Estimates, from a fitted model

# ML-estimated E_g [eV]; ML-estimated melting point T_m [kelvin]
Ag2RbS6Te is 2.0 741
Y2PtO4 is 1.7 2087
Fe2Sb2Se3O2 is 1.0 1024
Co0.198Cr1.782Se3 (R-3, no. 148) is 0.67 1389
Cd0.1Hg2.9AsS4Br is 2.4 802
TbPrSe3 is 1.6 1821
ZnZr9Nd2Ge4O30 is 5.1 1927
CsMg0.2W1.8O6 (Fd-3m, no. 227) is 3.4 1327
FeGd8Se8S8 is 1.3 1559
YNb0.25P0.75O4 is 4.7 1947
CaSbNO2 is 2.8 1258
Zn3CdB6O13 is 5.4 1530
Cr2AlNaO5 is 2.9 2104
SmLiBaSe3 is 2.6 1610
Cs2Hf0.1Re0.9Cl6 is 2.2 866
Ta2HfK2O8 is 4.0 1914